Estimated by a model fitted to DFT

## hafnium oxide (HfO2) (space group Pca21), Y–Cu complex (Y_Hf–Cu_i)
ML-HSE results
binding energy of the complex (Y_Hf⁰ + Cu_i⁺² -> (Y_Hf–Cu_i)⁺², isolated defects minus complex): 0.57 eV